| formula | symmetry | functional | plasma frequency [eV] |
|---|---|---|---|
| Dy6Sc6Si11Ir4Rh9 | Cm, #8 | ML-r²SCAN | 2.41 |